ML estimates for known or invented materials (not first-principles results)

ML-r2SCAN meta-GGA gives La4V15Se3S13 (space group P21/c) an electrical resistivity at 300 K of 224 μΩ cm. ML-r2SCAN meta-GGA predicts that tetragonal MoFe2Rh5 (space group No. 139) has an electrical resistivity at 300 K of 22.3 μΩ cm. ML-DFT (PBEsol) gives tetragonal BeSi2Ni2Ge (space group No. 99) an electrical resistivity at 300 K of 11.7 μΩ cm. ML-r2SCAN meta-GGA gives cubic NdMg2Sn9Rh4 (space group No. 221) an electrical resistivity at 300 K of 60 μΩ cm. ML-DFT (PBEsol) gives trigonal Li3NiB2Pt6 (space group No. 157) an electrical resistivity at 300 K of 12.6 μΩ cm. ML-PBEsol with spin–orbit coupling gives orthorhombic GeSb3Te6 (space group No. 20) an electrical resistivity at 300 K of 110 μΩ cm. ML-r2SCAN meta-GGA predicts that Zr3SnO (space group Cmcm) has an electrical resistivity at 300 K of 55 μΩ cm. ML-DFT (PBEsol) gives monoclinic ordered Zn2Ga0.5Al2.5 (space group No. 12) an electrical resistivity at 300 K of 5.1 μΩ cm. ML-r2SCAN meta-GGA predicts that rhombohedral Cr5CuW4S4 (space group No. 160) has an electrical resistivity at 300 K of 111 μΩ cm. ML-PBEsol with spin–orbit coupling gives monoclinic Zr2PtGa (space group No. 11) an electrical resistivity at 300 K of 63 μΩ cm. ML-r2SCAN meta-GGA predicts that monoclinic Sr6InBiAu11 (space group No. 12) has an electrical resistivity at 300 K of 46.2 μΩ cm. ML-PBEsol with spin–orbit coupling gives hexagonal ZrPtAs (space group No. 189) an electrical resistivity at 300 K of 150 μΩ cm.